Estimates, from a fitted model

Columns: ML-estimated elastic constant C12 [GPa]; ML-estimated bulk modulus [GPa]; ML-estimated Young's modulus [gigapascals]; ML-estimated α_L [10⁻⁶/K]; ML-estimated formation energy [eV/atom]
Gd2Ni3Sn 67, 97, 115, 12.5, -0.53
Zn0.94Pd0.06 64, 90, 110, 23.0, -0.15
MgNb3 100, 134, 94, 9.1, 0.03
Ga2Sb4Sr3 25, 39.4, 55, 14.7, -0.79
CaZn 27, 34.1, 43.2, 21.8, -0.24
SiRu3 210, 278, 313, 8.9, -0.27
Tb3.77Sb3.23Mo3 71, 95, 124, 10.0, -0.68
Cd2Ge 38, 59, 66, 18.5, 0.01
Fe1.07Rh0.93 170, 196, 187, 9.5, -0.16
TcAg2F6 41, 40.2, 30.3, 23.2, -1.9
GeC 110, 198, 368, 3.4, 0.12
Nb0.77Zr0.23 110, 147, 77, 8.3, -0.06
YbC (No. 225) 39, 104, 113, 11.4, -0.38
Ce0.9Nd0.1 15, 22.1, 35.0, 7.5, -0.09
CdSF6 9, 15.6, 20.2, 27.9, -1.9
Mg2C 12, 98, 196, 10.7, -0.06
PbS2 57, 56, 63, 15.9, -0.36
KZn0.92Fe0.08F3 53, 78, 91, 15.1, -2.8
Sm2.94Tb0.06Co29Si4B10 120, 201, 247, 10.5, -0.39
Ga2Te (P63/mmc) 22, 35.5, 51, 17.2, -0.26
Al2Zn2P2SeS9 22, 35.5, 49.8, 10.0, -0.8
CaIF (No. 129) 18, 24.2, 36.1, 25.5, -3.0
Mo0.6Pt0.4 (No. 229) 220, 282, 306, 7.3, -0.24
Mo3P7 100, 206, 297, 7.0, -0.52